Machine-learning estimates, not calculations

- h-BN, lithium on the boron site paired with the nitrogen vacancy: ML-HSE06 (remark: shallow levels aren't counted) ε(0/-1) referenced to the valence band edge 1.73 eV
- zinc-blende InP (F-43m), nearest-neighbor pair of Ca in place of one In atom and a Ca atom occupying an In site: estimated HSE06 (remark: shallow levels aren't counted) -1/-2 thermodynamic level (from VBM) 0.31 eV
- HfZrO4 (Pc), Al in place of one Hf atom next to substitutional Mn on the Hf sublattice, an ordered alloy: ML-predicted HSE06 (remark: shallow levels aren't counted) location of ε(-2/-3) above the valence band edge 3.03 eV
- silicon, complex of aluminum in place of one silicon atom and palladium in place of one silicon atom: ML-predicted HSE06 (remark: shallow levels aren't counted) +1/0 level, VBM-referenced 0.38 eV
- wurtzite GaN (P63mc), Se_N substitution next to a Ta_Ga substitution: ML-predicted HSE06 (remark: shallow levels aren't counted) +3/+2 thermodynamic level (from VBM) 1.79 eV
- α-Al2O3, F_i defect with the La_Al substitutional defect as its nearest neighbour: ML-estimated HSE06 (remark: shallow levels aren't counted) E(+1/0) − E_VBM 1.14 eV
- cubic BAs (F-43m), P at a B site next to Si in place of one B atom: surrogate HSE06 (remark: shallow levels aren't counted) ε(+3/+2) referenced to the valence band edge 0.47 eV
- crystalline InGaZnO4, with Ga and Zn ordered in rows, Lu on the Zn site paired with a vacancy on the O site: ML-HSE06 (remark: shallow levels aren't counted) ε(+3/+1) referenced to the valence band edge 2.21 eV
- 4H-SiC, Ag replacing a C atom next to a Si atom occupying a C site: ML-estimated HSE06 (remark: shallow levels aren't counted) transition level above valence band (0/-1) 1.53 eV
- α-quartz SiO2 (P3221), nearest-neighbor pair of substitutional yttrium on the silicon sublattice and tin on the silicon site: ML-predicted HSE06 (remark: shallow levels aren't counted) +1/0 ionization level above the VBM 1.07 eV
- hexagonal La2O3, hafnium replacing a lanthanum atom next to a cobalt interstitial: estimated HSE06 (remark: shallow levels aren't counted) position of the +3/+2 level above the VBM 2.31 eV
- monoclinic HfO2, first-neighbour pair formed by interstitial Co and Si substituting for Hf: estimated HSE06 (remark: shallow levels aren't counted) E(-1/-2) − E_VBM 5.17 eV
- rutile (TiO2), Sb-on-Ti substitution and F occupying one O site on neighbouring sites: ML-estimated HSE06 (remark: shallow levels aren't counted) E(0/-1) − E_VBM 3.36 eV
- wurtzite AlN (P63mc), Cl_i-H_i pair: ML-estimated HSE06 (remark: shallow levels aren't counted) transition level above valence band (0/-2) 4.13 eV
- rhombohedral LaAlO3, one Sc atom in place of a host La atom next to P substituting for La: ML-predicted HSE06 (remark: shallow levels aren't counted) ε(+2/0) referenced to the valence band edge 3.2 eV
- rutile GeO2, Ga at an O site next to a Hf atom occupying a Ge site: ML-HSE06 (remark: shallow levels aren't counted) energy of the +1/0 transition above the valence band top 2.36 eV
- diamond, complex of substitutional Pt on the C sublattice and a C_i interstitial: ML-HSE06 (remark: shallow levels aren't counted) ε(+1/0) − E_V 1.18 eV
- rutile SnO2, S_O substitutional defect and one Ta atom in place of a host Sn atom side by side: ML-HSE06 (remark: shallow levels aren't counted) ε(+7/+5) referenced to the valence band edge 0.49 eV
- C-type Sc2O3, complex of substitutional Hf on the Sc sublattice and substitutional Re on the Sc sublattice: ML-HSE06 (remark: shallow levels aren't counted) thermodynamic charge transition level (+1/0) from the valence band 4.76 eV
- cubic ZnSe, Cl substituting for Se as a nearest neighbour of an extra K atom between lattice sites: surrogate HSE06 (remark: shallow levels aren't counted) location of ε(+2/0) above the valence band edge 2.3 eV
- baddeleyite (ZrO2), complex of an oxygen vacancy and an iron atom at an interstitial site: surrogate HSE06 (remark: shallow levels aren't counted) transition level for +3/+2 relative to the VBM 2.96 eV
- wurtzite BeO (P63mc), complex of C occupying one O site and an interstitial Co atom at nearest-neighbour separation: estimated HSE06 (remark: shallow levels aren't counted) transition level above valence band (+1/0) 4.05 eV
- zinc-blende GaAs, interstitial Na atom and Se occupying one As site side by side: ML-HSE06 (remark: shallow levels aren't counted) +2/0 level relative to the VBM 1.18 eV
- zircon, ZrSiO4, 1NN complex of one Fe atom in place of a host Si atom with Fe on the Si sublattice: ML-predicted HSE06 (remark: shallow levels aren't counted) energy of the +2/+1 transition above the valence band top 0.66 eV
- bixbyite In2O3 (Ia-3), one Cr atom in an interstitial position paired with Cd substituting for In at nearest-neighbour distance: ML-predicted HSE06 (remark: shallow levels aren't counted) thermodynamic +3/+2 level above the valence band 0.1 eV
- diamond-cubic Ge (Fd-3m), O_Ge-Si_Ge pair: surrogate HSE06 (remark: shallow levels aren't counted) position of the +1/0 level above the VBM 0.22 eV
- orthorhombic Si2N2O, B_Si substitution next to an O atom occupying a Si site: ML-predicted HSE06 (remark: shallow levels aren't counted) location of ε(-2/-3) above the valence band edge 4.95 eV
- B3 AlAs, N at a site normally held by As adjacent to an empty As lattice site: ML-HSE06 (remark: shallow levels aren't counted) transition level above valence band (+3/+1) 0.3 eV